MgCdZn2Te4 [I-4] by ML-r2SCAN+rVV10 => shear modulus G 18 GPa
ZnAlPSe [Pmn2₁] by ML-r2SCAN meta-GGA => shear modulus G 40 GPa
Sr2Mg6N9 [Fm-3m] by ML-r2SCAN meta-GGA => shear modulus G 54 GPa
PdPtSi [I-4m2] by ML-r2SCAN meta-GGA => shear modulus G 62 GPa
CsBeAl2CuTe7 [P21] by ML-r2SCAN+rVV10 => shear modulus G 12 GPa
Ta3Ti8SiC4N8 [P1] by ML-r2SCAN meta-GGA => shear modulus G 190 GPa
Sr₂Mg₅Au₃ [Cmc2₁] by ML-r2SCAN meta-GGA => shear modulus G 18 GPa
Ta₂ZrPtZn₄ [P4̄m2] by ML-r2SCAN meta-GGA => shear modulus G 50 GPa
BeMoN₂ [R3m] by ML-r2SCAN meta-GGA => shear modulus G 191 GPa
Sc₈Ag₂AsIr₃ [Amm2] by ML-r2SCAN meta-GGA => shear modulus G 36 GPa
NiHf₅N₈ [F4̄3m] by ML-DFT (PBEsol) => shear modulus G 68 GPa
MnPdAuAl [F4̄3m] by ML-DFT-LDA => shear modulus G 35 GPa